ML-r2SCAN predicts that Cd6Bi2Te6Se3 in P-1 has an optical dielectric constant calculated with r2SCAN of 10.2. ML-r2SCAN gives the (001) surface of TmCo4B4 in P42/nmc a surface energy σ of 2.46 J/m2.